Estimates for ideal, clean interfaces

| Crystal | Theory | Remark | Result |
|---|---|---|---|
| Pm-3m CoGa(110) on I4/mmm Gd2BiO2(101) | estimated r²SCAN+rVV10 | - | interface separation energy 1.26 J/m^2 |
| Fm-3m Ag(111) on P63/m Sr3GaN3(0001) | estimated r²SCAN+rVV10 | this method failed a lab check: work of separation | interface separation energy 1.13 J/m^2 |
| Sn (100) (I4_1/amd) grown on PdSi (101) (Pnma) | estimated r²SCAN+rVV10 | - | interface separation energy 1.61 J/m^2 |
| Sr3Ti2O7 (001) (I4/mmm) grown on AlInN2 (100) (Pmc2_1) [wurtzite (11-20)] | estimated r²SCAN+rVV10 | - | interface separation energy 2.46 J/m^2 |
| ScNiBi (100) (F-43m) grown on Cu2ZnGeTe4 (001) (I-4) | estimated r²SCAN+rVV10 | - | interface separation energy 1.95 J/m^2 |
| Imma BaAg2(011) on P63/mmc Mg(0001) | estimated r²SCAN+rVV10 | - | interface separation energy 1.1 J/m^2 |
| F-43m GaSb(100) on R-3m KPrS2(10-14) | estimated r²SCAN+rVV10 | - | interface separation energy 0.62 J/m^2 |
| NdTe (100) (Fm-3m) grown on PbTe (110) (Fm-3m) | estimated r²SCAN+rVV10 | this method failed a lab check: work of separation | interface separation energy 0.7 J/m^2 |
| ZrSi (001) (Cmcm) grown on Pd (111) (Fm-3m) | estimated r²SCAN+rVV10 | - | interface separation energy 4.26 J/m^2 |
| NdPt2 (110) (Fd-3m) grown on OsSi (110) (P2_13) | estimated r²SCAN+rVV10 | this method failed a lab check: work of separation | interface separation energy 3.58 J/m^2 |
| Y4C5 (010) (Pbam) grown on TiSi2 (010) (Fddd) | estimated r²SCAN+rVV10 | - | interface separation energy 2.46 J/m^2 |
| Y (0001)/V-ended A15-type V3Si (001) | estimated r²SCAN+rVV10 | this method has passed no lab check, and failed one on pairs that react | work of interfacial separation per unit area 3.06 J/m^2 |
| Im-3m Ta(110) on Pm-3m BaNbO3(100) | estimated r²SCAN+rVV10 | - | interface separation energy 2.92 J/m^2 |
| CuZn(110) on TaB(101) (CrB structure) | estimated r²SCAN+rVV10 | this method has passed no lab check, and failed one on pairs that react | work of interfacial separation per unit area 3.34 J/m^2 |
| Fe2B (001) (I4/mcm) grown on Mo3Al2C (100) (P4_132) | estimated r²SCAN+rVV10 | - | interface separation energy 4.5 J/m^2 |
| V5Si3 (100) (I4/mcm) grown on Mn2Au (001) (I4/mmm) | estimated r²SCAN+rVV10 | - | interface separation energy 4.28 J/m^2 |
| Im-3m Cr(100) on I4/mmm Mn2Au(001) | estimated r²SCAN+rVV10 | - | interface separation energy 3.45 J/m^2 |
| YCo5 (10-10) (P6/mmm) grown on SnO2 (100) (P4_2/mnm) | estimated r²SCAN+rVV10 | this method failed a lab check: work of separation | interface separation energy 2.79 J/m^2 |
| PaIr3 (100) (Pm-3m) grown on Na (110) (Im-3m) | estimated r²SCAN+rVV10 | - | interface separation energy 1.89 J/m^2 |
| LaS (100) (Fm-3m) grown on TlSbTe2 (10-14) (R-3m) | estimated r²SCAN+rVV10 | this method failed a lab check: work of separation | interface separation energy 1.43 J/m^2 |
| Au (111) (Fm-3m) grown on MgCu2 (100) (Fd-3m) | estimated r²SCAN+rVV10 | - | interface separation energy 2.77 J/m^2 |
| HfH2 (112) (I4/mmm) grown on FeP2 (010) (Pnnm) | estimated r²SCAN+rVV10 | this method failed a lab check: work of separation | interface separation energy 2.47 J/m^2 |
| PbTe (100) (Fm-3m) grown on GaN (110) (F-43m) | estimated r²SCAN+rVV10 | - | interface separation energy 1 J/m^2 |
| I41/amd WB(112) on Pm-3m NbIr3(100) | estimated r²SCAN+rVV10 | - | interface separation energy 5.21 J/m^2 |